ML estimates for materials that may not exist (not calculations).

## Ti₅Si₃ in contact with ZnS(001)
ML-DFT-r2SCAN results
interface energy: 0.24 J/m²

## IrSn₂ in contact with InGaP₂(001)
ML-DFT-r2SCAN results
interface energy: 0.89 J/m²

## ZrSi in contact with AlAs(001)
ML-DFT-r2SCAN results
interface energy: 0.89 J/m²

## CoGa on GaN(10-10)
ML-DFT-r2SCAN results
interface energy: 1.43 J/m²

## Sc₅Si₃ in contact with Si(001), with interfacial Ga
ML-DFT-r2SCAN results
interface energy: 0.72 J/m²

## YGa₂ in contact with AlN(000-1)
ML-DFT-r2SCAN results
interface energy: 1.74 J/m²

## CaAg on GaN(10-10)
ML-DFT-r2SCAN results
interface energy: 0.46 J/m²

## Pt₃Pb in contact with InP(110)
ML-DFT-r2SCAN results
interface energy: -0.56 J/m²